Q: What does ML-r²SCAN give for WC on InGaAs2(001)?
A: The interface energy E_int is 2.5 J m-2.